Q: What does ML-r²SCAN with HSE06's shift give for non-crystalline Ge0.18Te0.31Se0.51 (remark: a learned potential made the glass; this method failed a lab check)?
A: The predicted optical gap E_opt from Tauc extrapolation is 1.11 eV.

Task: estimate the ML-r²SCAN+rVV10 result for C8H16O5Sn (space group C2/c, #15).
Answer: predicted electronic band gap 4.59 eV

Q: What does ML-DFT-r2SCAN give for Ag3Bi3GeS8 (space group R-3m, #166) (remark: without LO-TO splitting)?
A: The highest phonon wavenumber at q = 0 (without LO–TO splitting) is 277 cm⁻¹.

Q: What does ML-r²SCAN+rVV10 with HSE06 band edges give for the point defect Ir(S) in WMoS4 (space group Cmm2, #35) (in the growth environment that most promotes this defect) (remark: further charges may be stable)?
A: The formation energy ΔEf with the Fermi level at the center of the bandgap is 2.49 eV.

Q: What does ML-r²SCAN+U give for Co7Ru2O12 (space group C2/c)?
A: The compression modulus is 181 GPa.

Q: What does ML-r²SCAN+rVV10 give for the interchange of one Si atom and one Th atom in Th3SiS8 (space group I-42m, #121) (charge: 0)?
A: The total energy change on exchanging the positions of two nearby atoms is 2.99 eV.

Task: estimate the ML-r²SCAN+rVV10 result for non-crystalline silicon bismuth hafnium oxynitride (Bi/(Si+Bi+Hf) = 0.28, Hf/(Si+Bi+Hf) = 0.24, N/(N+O) = 0.54) (remark: a learned potential made the glass).
Answer: density 6.39 g/cm³

Task: estimate the ML-r²SCAN+U result for the interchange of one Mo atom and one Ca atom in CaMnMo2O8 (space group I-4m2, #119) (charge: 0).
Answer: total energy change on exchanging the positions of two nearby atoms 3.64 eV

Q: What does ML-DFT-r2SCAN give for KAu4In6 (space group P-6m2, #187)?
A: The shear elastic modulus is 19.6 GPa.

Q: What does ML-DFT-r2SCAN give for RhSc2Te4 (space group C2/m, #12)?
A: The Drude plasma energy ħΩ_p is 2.18 eV.

Task: estimate the ML-r²SCAN+rVV10 result for Tl2PtCl6(100) with a MgO(100) overlayer (remark: this method failed a lab check).
Answer: work of interfacial separation 0.24 J/m^2

Q: What does ML-DFT-r2SCAN give for the Ge(001)/VPd2 interface?
A: The γ_int is 0.00 J/m^2.

Q: What does ML-r²SCAN+rVV10 give for Ag2SnTe2 (space group C2/c, #15) (remark: without LO-TO splitting)?
A: The highest phonon wavenumber at q = 0 (without LO–TO splitting) is 145 cm⁻¹.

Q: What does ML-r²SCAN+rVV10 give for Li3LuAs2 (01-13) (space group P-3m1, #164)?
A: The ionization potential is 3.75 eV.

Task: estimate the ML-DFT-HSE06 result for Mg2SnF6 (space group P-31m, #162).
Answer: predicted electronic band gap 5.39 eV

Q: What does ML-DFT-r2SCAN give for CsNaLi6Si2O8 (space group I4/m, #87)?
A: The formation energy is -2.51 eV/atom.